# Approximate values from a learned model for known or invented materials (not calculations)

Q: What does ML-r²SCAN+U give for monoclinic BiV6ScO12 [Cc] (remark: without LO-TO splitting)?
A: The highest zone-center phonon frequency is 691 cm⁻¹.

Task: estimate the ML-r²SCAN with HSE06's shift result for amorphous Ga–Ge–Sb–Te (20 at.% Ga, 29 at.% Ge, 6 at.% Sb and 45 at.% Te) (remark: a learned potential made the glass; this method failed a lab check).
Answer: predicted Tauc gap 0.6 eV

Q: What does ML-r2SCAN give for Mg5MnAlRu4Rh9 [R-3m]?
A: The bulk modulus is 185 GPa.

Task: estimate the ML-r²SCAN+rVV10 result for RuAl(110) on a VSi-terminated V3Si(001) (A15 structure) substrate (remark: this method failed a lab check).
Answer: work of separation 4.6 J/m²

Q: What does ML-r²SCAN with HSE06's shift give for amorphous Si-Zr-B-O-N (cation ratio Si:Zr:B = 74:14:12, N/(N+O) = 0.16) (remark: a learned potential made the glass; this method failed a lab check)?
A: The predicted Tauc gap is 4.8 eV.

Q: What does ML-r²SCAN and r²SCAN+rVV10 give for monoclinic rhodium bromide [C2/m]?
A: The static dielectric constant is 6.5.

Q: What does ML-r2SCAN give for trigonal Mo2TlRbO8 [P-3m1] (at 300 K)?
A: The isotopically pure lattice thermal conductivity is 1.0 W/(m K).

Task: estimate the ML-r²SCAN with hybrid band edges result for amorphous Ga0.7Nd0.3O1.5 on monolayer WSe2 (remark: a learned potential made the glass; this method failed a lab check; 4f levels left out).
Answer: electron barrier 0.7 eV

Q: What does an ML model of a dielectric-dependent hybrid + SOC give for the interface of β-(AlxGa1−x)2O3 (x = 0.625) with β-Al1.25In0.25Ga0.5O3, coherently strained to (001)-oriented β-AlIn0.25Ga0.75O3 (remark: this method failed a lab check)?
A: The electron barrier from the first layer into the second is -0.5 eV.

Task: estimate the ML-RPBE result for the (0001) surface of DyIrGe2 [P-6m2].
Answer: adsorption energy of CO by RPBE -1.2 eV

Q: What does ML-r²SCAN+rVV10 with HSE06 band edges give for NiAl(110) on an Y2SiO5(−111) (X2 oxyorthosilicate structure) substrate?
A: The electron barrier is 2.7 eV.

Task: estimate the ML-r²SCAN+rVV10 result for amorphous ZrScTaHfOx (Zr:Sc:Ta:Hf = 55:17:18:10) (remark: a learned potential made the glass).
Answer: Young's modulus 133 GPa

Task: estimate the ML-r²SCAN+rVV10 result for tetragonal Zn3Ba8P5H7 [I-4].
Answer: hole mass 1.2 m_e

Task: estimate the ML-r²SCAN+rVV10 result for amorphous CaHfYSiOx (Ca:Hf:Y:Si = 44:24:24:8) (remark: a learned potential made the glass).
Answer: formation energy -3.5 eV/atom

Task: estimate the ML-r2SCAN result for tetragonal Ga2Ir3Fe [P4/mmm].
Answer: shear modulus 92 GPa

Q: What does ML-r²SCAN+U give for CsNp3V2H4O15 [P-1]?
A: The formation energy is -2.5 eV per atom.